Approximate values: calculated results with some random noise added.

If you need the segregation energy E$_{seg}$ from the Si$_{0.5}$Ge$_{0.5}$ interior for Sn in place of Ge or Si at the interface of Si0.5Ge0.5 on Si(001) (1.69×10¹⁴ per cm²) (remark: the alloy is an ordered stand-in), approximate DFT-HSE06 gives about -0.01 eV.
Approximate DFT-r2SCAN segregation energy E$_{seg}$ from the Si$_{0.25}$Ge$_{0.75}$ interior for substitutional In on Ge or Si sites at the Ge/Si$_{0.25}$Ge$_{0.75}$(001) interface (0.79×10¹⁴ per cm²) (remark: the alloy is an ordered stand-in): -0.1 eV.
Our approximate DFT-r2SCAN estimate of the segregation energy E$_{seg}$ from the Si$_{0.5}$Ge$_{0.5}$ interior for substitutional Pb on Ge or Si sites at the Si$_{0.5}$Ge$_{0.5}$/Si(111) interface (0.65×10¹⁴ per cm²) (remark: the alloy is an ordered stand-in) is about 0.0 eV.
Entry for the Ge/Si(111) heterojunction with Na incorporated interstitially at the interface (1.95×10¹⁴ per cm²): approximate DFT-HSE06 impurity energy at the interface relative to the Ge interior = about -0.10 eV.
If approximate DFT-HSE06 is used for Cl as an interstitial at the interface of Ge on Si(111) (1.95×10¹⁴ per cm²) (remark: another sort of site lies lower), the resulting impurity energy at the interface relative to the Si interior is -0.24 eV.
